Machine-learning estimates, not calculations

When Pm-3n Mo3Ge(110) deposited on I-42m Cu2CdSiTe4(110) is calculated with surrogate r²SCAN+rVV10 (remark: this method failed a lab check: work of separation), the work of separation W_sep is 2.69 J m-2.

When Fm-3m Cu(110) deposited on I4/mcm Hf2Si(211) is calculated with surrogate r²SCAN+rVV10, the work of separation W_sep is 3.52 J m-2.

We ran surrogate r²SCAN+rVV10 on R-3m HgIn(10-14) deposited on R-3m Sb(0001) and found that its work of separation W_sep is 0.61 J m-2.

When Fm-3m Pb(100) deposited on P2_13 RuGe(110) is calculated with surrogate r²SCAN+rVV10 (remark: this method failed a lab check: work of separation), the work of separation W_sep is 1.62 J m-2.

We ran surrogate r²SCAN+rVV10 on I4_1md TaP(101) deposited on Pmn2_1 WTe2(001) and found that its work of separation W_sep is 0.66 J m-2.

When the V(110)–scheelite-type SrMoO4(112) interface is calculated with surrogate r²SCAN+rVV10 (remark: this method failed a lab check: a work of adhesion's change between two substrates), the work of separation W_sep is 2.24 J m-2.

We ran surrogate r²SCAN+rVV10 on P2_13 RhSi(100) deposited on Fm-3m Ag(100) and found that its work of separation W_sep is 2.14 J m-2.

When P-3m1 NiTe2(0001) deposited on P-3m1 Ho2O2Se(0001) is calculated with surrogate r²SCAN+rVV10 (remark: this method failed a lab check: work of separation), the work of separation W_sep is 0.53 J m-2.